Surrogate-model predictions

surrogate r²SCAN+rVV10 gives TaNi₃ (010) on top of InP (110) (remark: this method failed a lab check: work of separation) an interfacial work of separation of 3.21 J m⁻².

surrogate r²SCAN+rVV10 gives Mo₂GaC (0001) on top of V₂O₅ (001) (remark: this method failed a lab check: work of separation) an interfacial work of separation of 2.35 J m⁻².

surrogate r²SCAN+rVV10 gives P4132 Ta3Al2C(100) on Fm-3m TaC(100) an interfacial work of separation of 3.39 J m⁻².

surrogate r²SCAN+rVV10 predicts that monoclinic MoO₂ (010) on top of NdHg (110) has an interfacial work of separation of 2.28 J m⁻².

surrogate r²SCAN+rVV10 gives Ti₅Te₄ (110) on top of Bi₂O₂Te (112) (remark: this method failed a lab check: work of separation) an interfacial work of separation of 0.71 J m⁻².

surrogate r²SCAN+rVV10 predicts that monoclinic MoO₂ (010) on top of Bi₂MoO₆ (120) (remark: this method failed a lab check: work of separation) has an interfacial work of separation of 1.71 J m⁻².

surrogate r²SCAN+rVV10 gives Ti₂N (110) on top of Tc (0001) an interfacial work of separation of 4.46 J m⁻².

surrogate r²SCAN+rVV10 gives Im-3m V(110) on P21/c MoO2(100) an interfacial work of separation of 4.05 J m⁻².

surrogate r²SCAN+rVV10 gives P-6m2 TaN(10-11) on I41/amd TiO2(101) (remark: this method failed a lab check: work of separation) an interfacial work of separation of 2.79 J m⁻².

surrogate r²SCAN+rVV10 predicts that MoP (101̄1) on top of hexagonal Co (101̄0) has an interfacial work of separation of 3.87 J m⁻².

surrogate r²SCAN+rVV10 predicts that the Sr₂TiO₄ (001)–Pb (001) interface (remark: this method failed a lab check: a work of adhesion's change between two substrates) has an interfacial work of separation of 0.45 J m⁻².

surrogate r²SCAN+rVV10 predicts that V₃B₂ (100) on top of GaO₂H (100) (remark: this method failed a lab check: work of separation) has an interfacial work of separation of 1.43 J m⁻².